The numbers that follow are not calculations or measurements: all are machine-learned estimates of what the specified method would give. Some random noise has been added.

Note that the ML-HSE06 complex binding energy (> 0 is attractive) for neutral defects for the phosphorus-tungsten pair (P_O–W_i) in α-quartz GeO2 is 2.7 eV.
In this work, the pairing energy (energy cost of separating the pair) for neutral pair from neutral constituents for a native Al interstitial adjacent to Co in an interstitial position ($\mathrm{Al_{i}}$–$\mathrm{Co_{i}}$) in zinc blende AlAs at the ML-HSE06 level is 1.4 eV.
The predicted film-substrate work of separation (including relaxation, with the impurity remaining on the surface where it is more stable) for an overlayer of Co (0001) on LaScO3 (100) with 10.2 atoms/nm² of sulfur at the buried interface (remark: this method failed a lab check: a work of adhesion's change between two substrates), using ML-r2SCAN+rVV10, is 0.29 J/m².
In the case of interstitial Mn next to interstitial Pt in diamond-cubic Ge (Fd-3m), the pair binding energy for neutral defects (positive if bound) from ML-HSE06 is 0.96 eV.
